Estimates, from a fitted model

For each compound: ML-estimated coefficient of thermal expansion [10⁻⁶/K]; ML-estimated volume per atom [Å³ per atom]
aluminum titanium sulfide (Al2TiS5) 15.1 18.54
PCl5 33.6 28.0
Cd0.2TePb0.8 20.7 32.8
Ca5Br3O11.3F1.7H0.025 24.7 14.79
palladium hydride (PdH2) 15.6 7.39
nickel zinc oxide (Ni0.19Zn0.81O) 10.6 10.53
Cr0.92Fe0.08 intermetallic 8.7 11.97
Li10Te3H4 31.7 14.89
CrKO7Sb2 10.2 13.78
Ca2La2MoPdO8 10.6 13.72
Sb5TePd9 15.0 18.10
Ca3Fe2Ge4O14 7.9 12.03
Ho(GaO2)3 7.2 11.44
calcium lanthanum niobium oxide (Ca2LaNbO6) 10.1 13.70
Ca0.99Sr0.01CO3 20.6 11.83
rubidium scandium sulfide (RbScS3) 18.3 25.2
cobalt chloride (CoCl3) 24.2 21.5
aluminum indium nitride (Al0.47In0.53N) 4.5 12.76
GeAg3 22.7 16.89
YbBCu 12.3 15.09
Sr2Ca2TiSe3S3 14.3 25.1
strontium titanium fluoride (SrTiF6) (Fm-3m, #225) -0.7 17.73
GaSi3N5 3.0 10.86
Ta2IrO7 2.8 11.60
YRb2As5Cl2O20 23.4 16.24
barium copper oxide (BaCuO2) 14.0 16.12
La0.9Nd0.1Be13 8.5 10.23
YCrHO5 11.5 12.12
Er1.8RhMg3.2 intermetallic 15.6 22.7
AlC2Nb3 7.9 13.29
HoAlSi 12.2 19.31
Be2Er3Pd11 intermetallic 12.3 15.54